Approximate values from a learned model (not calculations).

Pd(100)/1L-MoSe$_2$ contact by ML-r²SCAN+rVV10 with HSE06 band edges (remark: this method failed a lab check) -> electron barrier height 1.0 eV
amorphous lanthanum silicon oxynitride (La$_{0.53}$Si$_{0.47}$O$_{1.116}$N$_{0.413}$) by ML-r2SCAN (remark: a learned potential made the glass) -> formation energy per atom (ΔE$_f$) -2.8 eV atom⁻¹
Nb5CuSn2IrO14 (space group C2/m) by ML-r2SCAN -> enthalpy of formation -2.2 eV atom⁻¹
largely disordered NiPb on amorphous HfO2 by ML-r2SCAN (remark: a learned potential made the glass; this method failed a lab check) -> effective work function (EWF) 4.2 eV
KAgSnO2 (space group I41/amd) by ML-r2SCAN -> estimated band-gap energy 1.0 eV
Mo2Be3Pd (space group R-3m), (01-15) surface by ML-r²SCAN+rVV10 -> work function Φ 4.6 eV
a-Ti$_2$Ga$_2$O$_7$ gate dielectric on InP by ML-r²SCAN with hybrid band edges (remark: a learned potential made the glass; this method failed a lab check) -> conduction band lineup (Ti$_2$Ga$_2$O$_7$ measured from InP) 1.6 eV
α-Al(100)/hexagonal ZnO(11$\bar{2}$0) Schottky contact by ML-r²SCAN+rVV10 with HSE06 band edges (remark: this method failed a lab check) -> electron barrier height -0.2 eV
bilayer CoIn$_2$S$_4$ (space group 160) by ML-r²SCAN+rVV10 (remark: this method failed a lab check) -> W$_{sep}$ 0.38 J m-2
amorphous Si$_{0.47}$Hf$_{0.42}$P$_{0.11}$O$_{2.05}$ by ML-r²SCAN with HSE06's shift (remark: a learned potential made the glass; this method failed a lab check) -> estimated Tauc bandgap E$_g$ 6.2 eV
amorphous Si$_{0.47}$B$_{0.22}$Sr$_{0.17}$Zr$_{0.14}$O$_{1.72}$ by ML-r²SCAN with HSE06's shift (remark: a learned potential made the glass; this method failed a lab check) -> estimated Tauc bandgap E$_g$ 6.0 eV
CdHgS2 (space group I-42d) by ML-r2SCAN -> shear modulus 15 GPa